| Compound | Functional | Remark | εs |
|---|---|---|---|
| glassy Sb22Se56S22 (at.%) | ML-r²SCAN | a learned potential made the glass | 16.7 |